Estimated by a model fitted to DFT

{"compound": "Fm-3m Pt(111) on Fm-3m Ac(100)", "method": "ML-estimated r2SCAN+rVV10", "work of separation (WoS) [J m⁻²]": 4.07}
{"compound": "Pnnm CuSe2(001) on Cmc21 Al4CO4(110)", "method": "ML-estimated r2SCAN+rVV10", "remark": "this method failed a lab check: work of separation", "work of separation (WoS) [J m⁻²]": 0.51}
{"compound": "B35 CoSn (0001)/tetragonal BaTe3 (100) interface", "method": "ML-estimated r2SCAN+rVV10", "remark": "this method failed a lab check: work of separation", "work of separation (WoS) [J m⁻²]": 1.71}
{"compound": "tetragonal Mo2N (101)/orthorhombic BiNbO4 (010) interface", "method": "ML-estimated r2SCAN+rVV10", "remark": "this method failed a lab check: work of separation", "work of separation (WoS) [J m⁻²]": 2.37}
{"compound": "CaCu5-type YCo5 (11-21)/cubic CdTe (110) interface", "method": "ML-estimated r2SCAN+rVV10", "remark": "this method failed a lab check: work of separation", "work of separation (WoS) [J m⁻²]": 1.79}
{"compound": "face-centered cubic Al (110)/rhombohedral TlSbTe2 (11-20) interface", "method": "ML-estimated r2SCAN+rVV10", "remark": "this method failed a lab check: work of separation", "work of separation (WoS) [J m⁻²]": 0.71}
{"compound": "sodalite-type Ca4Al6O13 (100)/tetragonal CdZnTe2 (001) [zincblende (100)] interface", "method": "ML-estimated r2SCAN+rVV10", "work of separation (WoS) [J m⁻²]": 0.71}
{"compound": "tetragonal Co2B (211)/body-centered cubic V (110) interface", "method": "ML-estimated r2SCAN+rVV10", "work of separation (WoS) [J m⁻²]": 5.8}
{"compound": "tetragonal CuAl2 (110)/rhombohedral ZnGeO3 (0001) interface", "method": "ML-estimated r2SCAN+rVV10", "remark": "this method failed a lab check: work of separation", "work of separation (WoS) [J m⁻²]": 1.47}
{"compound": "rutile-type RuO2 (101)/cubic Cu3Au (111) interface", "method": "ML-estimated r2SCAN+rVV10", "work of separation (WoS) [J m⁻²]": 1.83}
{"compound": "I4/mcm Co2B(101) on I4/mmm Mn2Au(110)", "method": "ML-estimated r2SCAN+rVV10", "work of separation (WoS) [J m⁻²]": 3.16}
{"compound": "tetragonal MoO2 (001)/half-Heusler NdPdBi (100) interface", "method": "ML-estimated r2SCAN+rVV10", "remark": "this method failed a lab check: work of separation", "work of separation (WoS) [J m⁻²]": 1.87}
{"compound": "cubic La (110)/orthorhombic Nb2C (100) interface", "method": "ML-estimated r2SCAN+rVV10", "work of separation (WoS) [J m⁻²]": 3.12}
{"compound": "P63/mmc Hf(10-11) on I4/mmm Hf3Te2(001)", "method": "ML-estimated r2SCAN+rVV10", "work of separation (WoS) [J m⁻²]": 1.65}
{"compound": "body-centered cubic V (110)/hexagonal Mg (10-11) interface", "method": "ML-estimated r2SCAN+rVV10", "work of separation (WoS) [J m⁻²]": 2.63}
{"compound": "cubic Ba3SnO (110)/cubic Mg2Ge (110) interface", "method": "ML-estimated r2SCAN+rVV10", "remark": "this method failed a lab check: work of separation", "work of separation (WoS) [J m⁻²]": 0.84}
{"compound": "Pnma NiSi(001) on Fd-3m C(100)", "method": "ML-estimated r2SCAN+rVV10", "remark": "this method failed a lab check: work of separation", "work of separation (WoS) [J m⁻²]": 3.43}
{"compound": "Cmcm SrSn(010) on Pmc21 AlGaN2(010) [wurtzite (10-10)]", "method": "ML-estimated r2SCAN+rVV10", "remark": "this method failed a lab check: work of separation", "work of separation (WoS) [J m⁻²]": 1.57}
{"compound": "hexagonal Dy (0001)/polar orthorhombic ZrO2 (100) interface", "method": "ML-estimated r2SCAN+rVV10", "remark": "this method failed a lab check: work of separation", "work of separation (WoS) [J m⁻²]": 2.27}
{"compound": "cubic BaZrO3 (100)/cubic ZnTe (110) interface", "method": "ML-estimated r2SCAN+rVV10", "work of separation (WoS) [J m⁻²]": 0.5}
{"compound": "Fe2P-type Pd2Si (0001)/zircon-type NbBO4 (100) interface", "method": "ML-estimated r2SCAN+rVV10", "remark": "this method failed a lab check: work of separation", "work of separation (WoS) [J m⁻²]": 1.25}
{"compound": "Fd-3m LuRh2(100) on R-3c PrAlO3(11-20)", "method": "ML-estimated r2SCAN+rVV10", "remark": "this method failed a lab check: work of separation", "work of separation (WoS) [J m⁻²]": 2.03}
{"compound": "P6422 TaSi2(0001) on Im-3m Fe(111)", "method": "ML-estimated r2SCAN+rVV10", "work of separation (WoS) [J m⁻²]": 4.42}
{"compound": "body-centered cubic W (111)/cubic Laves phase MgCu2 (111) interface", "method": "ML-estimated r2SCAN+rVV10", "work of separation (WoS) [J m⁻²]": 3.88}